Approximate values: calculated results with some random noise added.

The table lists the approximate r2SCAN (Ansatz, unrelaxed, spin orbit: False) segregation energy from the bulk for In for Ge in plane 2 (site 3, with 2 Ge and 2 Si as neighbours) at a contact of amorphous Ti0.50(Si,Ge)0.50 on Si0.5Ge0.5, sample 5 as -0.55 eV.
The table lists the approximate HSE06 with spin–orbit coupling segregation energy from the bulk for In substituting for Si in plane 3 (site 2, 4 Si neighbors) at the a-Ti0.50Si0.50/Si interface, sample 1 as about -0.63 eV.
The approximate r2SCAN (VASP, relaxed, force limit: 0.01, spin orbit: False) result for the segregation energy from the bulk of In substituting for Si in plane 4 (site 1, 4 Si neighbors) at the a-Ti0.50Si0.50/Si interface, sample 11 is -0.6 eV.
[approximate HSE06 with spin–orbit coupling] The segregation energy from the bulk for As substituting for Si in plane 4 (site 3, 4 Si neighbors) at the a-Ti0.50Si0.50/Si interface, sample 7 is about -0.35 eV.
If you need the segregation energy from the bulk for Sb substituting for Si in plane 4 (site 1, 4 Si neighbors) at the a-Pt0.50Si0.50/Si interface, sample 1, approximate r2SCAN (VASP, relaxed, force limit: 0.015, k points: 4, spin orbit: False) gives -0.45 eV.
The short answer is that the approximate r2SCAN (Ansatz, on VASP's structure) segregation energy from the bulk for As substituting for Si in plane 3 (site 4, 4 Si neighbors) at the a-Ti0.50Si0.50/Si interface, sample 14 is -0.88 eV.
